ML-DFT (r2SCAN) predicts that monoclinic Ga2InSe4(33-1) (Cc, no. 9) (from the bulk band edges) has an E_vac − E_VBM of 5.88 eV. ML-hybrid DFT (HSE06) gives orthorhombic AgFKO4S(201) (Pnma, no. 62) (from the bulk band edges) an E_vac − E_VBM of 7.78 eV. ML-DFT (r2SCAN) gives orthorhombic neodymium scandate(100) (Pnma, no. 62) (from the bulk band edges) (remark: 4f levels left out) an E_vac − E_VBM of 6.38 eV. ML-DFT (r2SCAN) gives triclinic Cu3O14V4Zn(101) (P1, no. 1) (from the bulk band edges) an E_vac − E_VBM of 7.27 eV. ML-hybrid DFT (HSE06) predicts that monoclinic CrF5Mg(11-2) (C2/c, no. 15) (from the bulk band edges) has an E_vac − E_VBM of 9.35 eV. ML-r²SCAN+rVV10 predicts that the (001) surface of TlHgInI2 (P21/m) (from the bulk band edges) has an E_vac − E_VBM of 4.94 eV. ML-hybrid DFT (HSE06) gives orthorhombic Ba4O13Y6(010) (Iba2, no. 45) (from the bulk band edges) an E_vac − E_VBM of 5.36 eV. ML-r²SCAN+rVV10 gives monoclinic Cs3Hf2P5S18(010) (Cc, no. 9) (from the bulk band edges) an E_vac − E_VBM of 5.83 eV.